README: all listed values are machine-learned estimates of what the stated method would give and should not be cited as calculations or measurements. Some random noise has been added.

Based on estimated r2SCAN, the bulk-to-interface segregation energy for the Sc interstitial at the interface that Ge(001) forms with TiAl2 (remark: an idealized interface) is estimated at -2.0 eV.
For reference, the estimated HSE06 binding energy (separated minus paired, all defects neutral) for an extra H atom between lattice sites paired with substitutional La on the Si site at nearest-neighbour distance in silicon is 2.6 eV.
Question: For the Ir(111)/Ti-ended 211 MAX-type Ti2AlN(0001) boundary decorated with 3.7e14 atoms/cm² of B (remark: not checked against measurements), what is the relaxed separation work in estimated r2SCAN? Answer: 5.6 J/m².
In the estimated r2SCAN description of Zn occupying one Si site sitting between the amorphous Zr0.7La0.3O1.85 film and the Si(001) surface (remark: an idealized interface; a learned potential made the glass), the interfacial dopant segregation energy is 0.2 eV.
Next is a defect pair in germanium with an interstitial Cu atom next to the Ni interstitial, where estimated HSE06 puts the binding energy (neutral pair relative to its separate neutral parts, positive if bound) at 0.8 eV.
For a film of Cr(110) on Ta-ended TaN(0001) (tungsten carbide structure) with 0.42 ML of Cl at the interface (remark: this method has passed no lab check, and failed one on pairs that react), the estimated r2SCAN+rVV10 impurity-modified work of separation is about 0.47 J/m².
The predicted pair binding strength (energy by which the neutral pair lies below its separate neutral constituents) for Co occupying one Si site immediately neighbouring the H_Si substitutional defect in Si (Fd-3m), using estimated HSE06, is 1.9 eV.
When Li at an interstitial site with substitutional Zn on the Si site as its nearest neighbour in Si is treated with estimated HSE06, the neutral-pair binding energy is about 1.6 eV.
Here the trapping energy (energy released when the neutral cluster binds one more neutral interstitial) for an extra Ag atom between lattice sites trapped by the vacancy-dopant cluster Sb3V in Ge is given by estimated HSE06 as 2.20 eV.
Modelling one P atom in place of a host Si atom placed at the Bi-on-Si(001) interface (remark: an idealized interface) with estimated r2SCAN, one finds that the energy of segregation (dopant at the optimal interface site minus dopant in the semiconductor) is -0.8 eV.
The estimated HSE06 data give the pairing energy (isolated neutral defects minus neutral pair, positive if bound) for an empty Ga lattice site in GaAs (F-43m) after capturing B at an interstitial site as 4.48 eV.
Modelling the Ag(111)/CuAl2-type Ni2B(112) stack with N at a coverage of 1/4 ML between the layers (remark: this method has passed no lab check, and failed one on pairs that react) with estimated r2SCAN+rVV10, one finds that the relaxed interfacial work of separation is about 2.1 J/m2.
The estimated r2SCAN functional places the best-site segregation energy for an interface between YSb and Si(001) containing S occupying one Si site (remark: an idealized interface) at -3.1 eV.
The estimated HSE06 binding energy (drop in energy from two distant neutral defects to one neutral pair) for the first-neighbour pair formed by substitutional Zr on the C site and the B_C substitutional defect in C is about 1.79 eV.
We report the estimated HSE06 binding energy (cost of moving the two defects far apart, all species neutral) for the 1NN complex of Ru occupying one Si site with the Sc-on-Si substitution in Si as 2.31 eV.
In estimated r2SCAN+rVV10, the relaxed interfacial work of separation associated with Pb(111) on rhombohedral trifluoride-type AlF3(01-12) with 1.0e15 atoms/cm² of H between them (remark: this method failed a lab check: a work of adhesion's change between two substrates) is 0.34 J/m².
For one Pt atom in place of a host Ga atom and the Ag interstitial in adjacent positions in the zinc-blende GaP lattice, estimated HSE06 gives the binding energy (drop in energy from two distant neutral defects to one neutral pair) as about 0.5 eV.
